Properties predicted by machine learning for possibly hypothetical materials.

Task: estimate the ML-HSE06 with spin–orbit coupling result for the In0.3125Al0.3125Ga0.375As0.4375Sb0.5625/In0.25Al0.75As0.5Sb0.5 interface grown on InAs0.5625P0.4375(110) (remark: this method failed a lab check).
Answer: valence band offset ΔEv (positive if lower in the second layer) 0.28 eV

Q: What does ML-HSE06 with spin–orbit coupling give for the Al0.375Ga0.625As/MgS0.625Te0.375 interface grown on GaAs(001) (remark: this method failed a lab check)?
A: The valence band offset ΔEv (positive if lower in the second layer) is 0.62 eV.

Q: What does ML-HSE06 with spin–orbit coupling give for the In0.125Al0.625Ga0.25As/Ge interface grown on GaAs(110) (remark: this method failed a lab check)?
A: The valence band offset ΔEv (positive if lower in the second layer) is -0.91 eV.

Task: estimate the ML-HSE06 with spin–orbit coupling result for the GaAs0.8125P0.1875/GaAs0.125P0.875 interface grown on ZnSe0.9375Te0.0625(110) (remark: this method failed a lab check).
Answer: valence band offset ΔEv (positive if lower in the second layer) 0.23 eV

Task: estimate the ML-HSE06 with spin–orbit coupling result for the AlAs0.5P0.3125Sb0.1875/InP interface grown on Ge(110) (remark: this method failed a lab check).
Answer: valence band offset ΔEv (positive if lower in the second layer) -0.02 eV

Task: estimate the ML-HSE06 with spin–orbit coupling result for the GaAs0.3125Sb0.6875/AlAs0.3125Sb0.6875 interface grown on InAs(001) (remark: this method failed a lab check).
Answer: valence band offset ΔEv (positive if lower in the second layer) 0.50 eV

Task: estimate the ML-HSE06 with spin–orbit coupling result for InAs/Zn0.5625Cd0.4375Se0.9375Te0.0625 on Al0.0625Ga0.9375Sb(001) (remark: this method failed a lab check).
Answer: valence band offset ΔEv (positive if lower in the second layer) 0.55 eV

Q: What does ML-HSE06 with spin–orbit coupling give for Ge/Hg0.3125Zn0.6875S0.0625Se0.9375 on Si0.25Ge0.75(110) (remark: this method failed a lab check)?
A: The valence band offset ΔEv (positive if lower in the second layer) is 1.01 eV.